bilayer Nb4Co2NiS12 | ML-r2SCAN+rVV10 (remark: this method failed a lab check) | work of separation 0.349 J/m²
GeRu2O7 in No. 160 | ML-r2SCAN+U | bulk modulus 161 GPa
CaSb3MnRu3O12 in No. 148, (10-11) slab | ML-r2SCAN | surface energy 0.96 J/m²
V5CdSb3 in No. 193, (0001) slab | ML-r2SCAN | work function 3.86 eV
Fd-3m La2Zr2O7(110) on R-3m LiLuTe2(10-14) | ML-r2SCAN+rVV10 with HSE06 band edges | valence offset (film less substrate) -3.19 eV
a-Ge57Te28Sb15 | an ML model of a learned potential | density 5.33 g/cm³
rock-salt NbN(100) grown on Ni3Sn4(20-1) | ML-r2SCAN+rVV10 (remark: this method failed a lab check) | work of separation 1.69 J/m²
AlGaAs (Al fraction 0.0625)/InAsSb (Sb fraction 0.8125) (substrate: In0.25Al0.75P(001)) | ML-HSE06+SOC (remark: this method failed a lab check) | hole barrier from the first layer into the second -1.32 eV
β-Al0.5In0.25Ga1.25O3/β-(Al0.75In0.25)2O3 (substrate: β-Ga2O3(001)) | an ML model of a dielectric-dependent hybrid+SOC (remark: this method failed a lab check) | hole barrier from the first layer into the second 0.34 eV
NaNbO3/CaSnO3 (substrate: LaScO3(001)) | an ML model of a dielectric-dependent hybrid+SOC (remark: this method failed a lab check) | hole barrier from the first layer into the second 0.87 eV
a-Te65Ga23Nb12 | ML-r2SCAN with HSE06's shift (remark: a learned potential made the glass; this method failed a lab check) | predicted Tauc gap 0.89 eV
TaTi4Al4V3C4 in No. 115 | ML-r2SCAN | shear modulus 126 GPa
GaAsSb (Sb fraction 0.5625)/In0.1875Al0.1875Ga0.625As (substrate: GaAs(001)) | ML-HSE06+SOC (remark: this method failed a lab check) | hole barrier from the first layer into the second 0.76 eV
a-Si0.67B0.06N0.18H0.09 (density 2.011 g/cm³) | ML-r2SCAN+rVV10 (remark: a learned potential made the glass) | formation energy -0.05 eV/atom
Ca2TaWN5 in No. 36 | ML-DD-RSH-CAM with spin-orbit coupling | predicted band gap 2.85 eV
La2Ir3Sn5 in Cmc21 | ML-PBEsol | resistivity at 300 K 70 μΩ cm
a-SiO2-Al2O3-ZrO2 (molar ratio 50.3:17:32.7) | ML-r2SCAN+rVV10 (remark: a learned potential made the glass) | density 3.36 g/cm³
Y3MgIr2PtAu2 in No. 38 | ML-r2SCAN | predicted band gap 0.00 eV
NiAl(110)/Nb2O5(111) interface | ML-r2SCAN+rVV10 (remark: this method failed a lab check) | work of separation 0.98 J/m²
Zr4AlSi in No. 6, (100) slab | ML-r2SCAN | work function 3.74 eV
Ga4BaSe7 in No. 31 | ML-r2SCAN+rVV10 (remark: without LO-TO splitting) | top optical phonon 301 cm⁻¹
a-ZrO2-BaO (molar ratio 57:43) | ML-r2SCAN (remark: a learned potential made the glass) | static dielectric constant 17.9
Na2BeSiSe4 in No. 82 | ML-r2SCAN | electronic permittivity 4.80
film of Rh2Si on ZnO(10-10) | ML-r2SCAN | interface energy 1.25 J/m²